Formula  Symmetry  Method  Result
orthorhombic magnesium scandium aluminum germanide Mg<sub>3</sub>ScAl<sub>10</sub>Ge<sub>12</sub>  Imm2  ML-r2SCAN  mass per unit volume 3.88 g/cm^3
Ba6Ag2NIn  P21/c  ML-r²SCAN+rVV10  volume 38.3 Å³ per atom